Estimates for ideal, clean interfaces

According to estimated r2SCAN+rVV10, LiI(110) covered by KCl(100) has a work of separation of 0.22 J/m². According to estimated r2SCAN+rVV10, Pnma HfSi(210) on P-3m1 Rb2PtC2(10-10) (remark: this method failed a lab check: work of separation) has a work of separation of 0.43 J/m². According to estimated r2SCAN+rVV10, Pr2O2Se(0001) covered by NbGe2(10-10) (remark: this method failed a lab check: work of separation) has a work of separation of 1.4 J/m². At the estimated r2SCAN+rVV10 level, CsF(100) covered by Bi2Te2S(0001) shows a work of separation of 0.19 J/m². At the estimated r2SCAN+rVV10 level, CuInS2(101) covered by Co2MnGa(110) (remark: this method failed a lab check: work of separation) shows a work of separation of 1.73 J/m². At the estimated r2SCAN+rVV10 level, Rh(111) in contact with MoN(0001) (remark: this method has passed no lab check, and failed one on pairs that react) shows a work of separation of 3.53 J/m². According to estimated r2SCAN+rVV10, TlBr(110) covered by NbTe4(110) (remark: this method failed a lab check: work of separation) has a work of separation of 0.26 J/m². According to estimated r2SCAN+rVV10, Fm-3m YSe(100) on R3m NiS(02-21) has a work of separation of 2.12 J/m². At the estimated r2SCAN+rVV10 level, Pm-3m ScPt3(100) on Pa-3 PtP2(100) (remark: this method failed a lab check: work of separation) shows a work of separation of 3.76 J/m². According to estimated r2SCAN+rVV10, Cr2AlC(0001) covered by NbAs(001) has a work of separation of 5.06 J/m². At the estimated r2SCAN+rVV10 level, Hf3AlN(001) covered by Zr5Ge3(10-10) shows a work of separation of 3.06 J/m². At the estimated r2SCAN+rVV10 level, AgCuS(001) covered by Rh2P(111) (remark: this method failed a lab check: work of separation) shows a work of separation of 2.1 J/m². At the estimated r2SCAN+rVV10 level, Ba3As2O8(0001) covered by fcc Co(111) (remark: this method failed a lab check: work of separation) shows a work of separation of 0.41 J/m². At the estimated r2SCAN+rVV10 level, Ta6S(100) covered by Ti3Ge(110) shows a work of separation of 3.88 J/m². According to estimated r2SCAN+rVV10, CoSn2(110) covered by ZrMo2(111) has a work of separation of 4.28 J/m². According to estimated r2SCAN+rVV10, P63/mmc Os(0001) on Pnma CoB(110) has a work of separation of 4.78 J/m².